Calculated results with some random noise added

compound	space group	system	method	remark	result
diamond-cubic Ge	Fd-3m	In on Ge's site next to a vacancy of Ge	approximate HSE06	-	binding energy for In(Ge)¹⁻ + V(Ge)¹⁻ ⇌ (In(Ge)–V(Ge))²⁻ (positive if bound) 1.27 eV
zincblende indium phosphide	-	(H(i) + Se(P)) complex	approximate HSE06	-	binding energy for Se(P)¹⁺ + H(i)¹⁺ ⇌ (Se(P)–H(i))²⁺ (positive if bound) -0.69 eV
A-type lanthanum oxide	-	(Hf(La) + Ge(La)) complex	approximate HSE06	-	binding energy for Ge(La)¹⁺ + Hf(La)¹⁺ ⇌ (Ge(La)–Hf(La))²⁺ (positive if bound) 0.62 eV
alpha-quartz SiO2	P3221	C on Si's site next to interstitial K	approximate HSE06	-	binding energy for neutral pair from neutral constituents (positive if bound) 1.71 eV
beta-Ga2O3	C2/m	Ca on Ga's site next to a vacancy of O	approximate HSE06	-	binding energy for Ca(Ga)¹⁻ + V(O)²⁺ ⇌ (Ca(Ga)–V(O))¹⁺ (positive if bound) 1.26 eV
hafnium silicate	No. 141	(Ti(Hf) + N(O)) complex	approximate HSE06	N_O–Ti_Hf(+5) may not be converged; the host may rearrange around N_O–Ti_Hf(+5); N_O(+5) may not be converged; the host may rearrange around N_O(+5)	binding energy for N(O)⁵⁺ + Ti(Hf)⁰ ⇌ (N(O)–Ti(Hf))⁵⁺ (positive if bound) 0.22 eV
rhombohedral perovskite lanthanum aluminate	-	(V(O) + Sr(La)) complex	approximate HSE06	-	binding energy for Sr(La)¹⁻ + V(O)²⁺ ⇌ (Sr(La)–V(O))¹⁺ (positive if bound) 0.34 eV
diamond cubic silicon	No. 227	(Se(Si) + N(Si)) complex	approximate HSE06	-	binding energy for Fermi energy at the conduction band edge (positive if bound) 2.5 eV
α-alumina	-	(Ti(Al) + C(O)) complex	approximate HSE06	C_O–Ti_Al(+4) may not be converged	binding energy for C(O)³⁺ + Ti(Al)¹⁺ ⇌ (C(O)–Ti(Al))⁴⁺ (positive if bound) -1.41 eV
wurtzite aluminum nitride	No. 186	(V(N) + Be(Al)) complex	approximate HSE06	-	binding energy for Be(Al)¹⁻ + V(N)⁰ ⇌ (Be(Al)–V(N))¹⁻ (positive if bound) 0.59 eV
c-indium oxide	-	(H(i) + C(O)) complex	approximate HSE06	C_O–H_i(+7) may not be converged; C_O(+6) may not be converged	binding energy for C(O)⁶⁺ + H(i)¹⁺ ⇌ (C(O)–H(i))⁷⁺ (positive if bound) -1.37 eV
molybdenite (molybdenum disulfide)	No. 194	(C(S) + C(S)) complex	approximate HSE06	-	binding energy for C(S)¹⁻ + C(S)⁰ ⇌ (C(S)–C(S))¹⁻ (positive if bound) 0.92 eV
2H-tungsten diselenide	No. 194	(P(Se) + P(Se)) complex	approximate HSE06	P_Se–P_Se(0) has its parts in two layers	binding energy for neutral pair from neutral constituents (positive if bound) 0.37 eV
monoclinic hafnium oxide	No. 14	(O(i) + Sn(Hf)) complex	approximate HSE06	-	binding energy for neutral pair from neutral constituents (positive if bound) 0.16 eV
IGZO	No. 10	(Hf(In) + Al(Ga)) complex, ordered alloy structure	approximate HSE06	-	binding energy for Al(Ga)⁰ + Hf(In)¹⁺ ⇌ (Al(Ga)–Hf(In))¹⁺ (positive if bound) -0.1 eV
wurtzite ZnO	P63mc	In on Zn's site next to N on O's site	approximate HSE06	-	binding energy for Fermi energy at the conduction band edge (positive if bound) 0.69 eV
wurtzite gallium nitride	-	(Fe(Ga) + Be(Ga)) complex	approximate HSE06	-	binding energy for Be(Ga)¹⁻ + Fe(Ga)⁰ ⇌ (Be(Ga)–Fe(Ga))¹⁻ (positive if bound) -0.54 eV
β-silicon nitride	-	(O(N) + B(Si)) complex	approximate HSE06	-	binding energy for B(Si)¹⁻ + O(N)¹⁺ ⇌ (B(Si)–O(N))⁰ (positive if bound) 2.17 eV
4H-silicon carbide	-	(V(Si) + Ti(Si)) complex	approximate HSE06	Ti_Si–v_Si(-4) may not be converged; Ti_Si–v_Si can rearrange into a lower defect; v_Si can rearrange into a lower defect	binding energy for Ti(Si)¹⁻ + V(Si)³⁻ ⇌ (Ti(Si)–V(Si))⁴⁻ (positive if bound) 0.61 eV
HZO	No. 7	(H(i) + Ta(Hf)) complex, ordered alloy structure	approximate HSE06	-	binding energy for Ta(Hf)¹⁺ + H(i)¹⁻ ⇌ (Ta(Hf)–H(i))⁰ (positive if bound) 0.88 eV
cubic calcium fluoride	-	(V(F) + Na(Ca)) complex	approximate HSE06	-	binding energy for Na(Ca)⁰ + V(F)¹⁺ ⇌ (Na(Ca)–V(F))¹⁺ (positive if bound) -0.1 eV
sinoite (disilicon dinitride oxide)	-	(V(N) + C(N)) complex	approximate HSE06	C_N–v_N(+1) can rearrange into a lower defect; C_N–v_N can rearrange into a lower defect; v_N can rearrange into a lower defect	binding energy for C(N)⁰ + V(N)¹⁺ ⇌ (C(N)–V(N))¹⁺ (positive if bound) 0.21 eV
zircon (ZrSiO4)	-	(V(O) + La(Zr)) complex	approximate HSE06	-	binding energy for neutral pair from neutral constituents (positive if bound) 3.49 eV
B1 magnesium oxide	-	(V(Mg) + F(O)) complex	approximate HSE06	-	binding energy for F(O)¹⁺ + V(Mg)¹⁺ ⇌ (F(O)–V(Mg))²⁺ (positive if bound) 0.37 eV